Learned estimates of DFT results for materials that may not exist (not calculations):

With ML-r2SCAN+rVV10, we obtain for amorphous 72.3SiO2·21.3MgO·6.4B2O3 (remark: a learned potential made the glass) an energy of formation ΔEf of -2.91 eV per atom.
Calculations on the interface of InxGa1−xSb (x = 0.25) with AlxGa1−xSb (x = 0.0625), pseudomorphic on ZnTe(110) with ML-HSE06 + spin-orbit coupling (remark: this method failed a lab check) yield a VBM of In0.25Ga0.75Sb relative to Al0.0625Ga0.9375Sb of 0.12 eV.
With ML-r2SCAN with HSE06's shift, we obtain for amorphous In7Sb3Te90 (remark: a learned potential made the glass; this method failed a lab check) a predicted Eg (Tauc) of 0.53 eV.
Calculations on Co in dilute solid solution in Zr (space group P6_3/mmc) with ML-r2SCAN+rVV10 yield a solution enthalpy referenced to the pure solute element of 1.06 eV.
Calculations on Cs4Ag2PbSn (space group Pmmn) (temperature: 300) with ML-r2SCAN yield a direction-averaged phonon thermal conductivity of the isotopically pure crystal at 300 K from the Boltzmann transport equation with r2SCAN of 0.306 W/(m·K).
Calculations on Mg2CuNb2O8 (space group C2/c) (300 K) with ML-r2SCAN+U yield a κL (isotopically pure) of 5.1 W/(m·K).
With ML-r2SCAN with HSE06 band edges, we obtain for a NbB2/O-terminated diamond (001) stack (remark: this method failed a lab check) an n-type SBH of 3.68 eV.
With ML-r2SCAN, we obtain for Fr4Al9Sb9P6(112) surface (space group I-4m2) an ionisation energy of 4.16 eV.